# Learned estimates of DFT results for possibly hypothetical materials (not first-principles results)

| compound | space group | method | shear modulus [GPa] |
|---|---|---|---|
| monoclinic BaMgVF₇ | P2₁/c | ML-r²SCAN+U | 31.5 |